Machine-learning estimates, not calculations

## wurtzite AlN, Si_Al–As_N pair
ML-HSE06 results
binding energy (positive if they attract) (As_N(0) + Si_Al(-1) → As_N–Si_Al(-1)): 1.28 eV

## wurtzite ZnO, F_i–P_O pair
ML-predicted HSE06 results
binding energy (positive if they attract) (P_O(+1) + F_i(+1) → P_O–F_i(+2)): 2.98 eV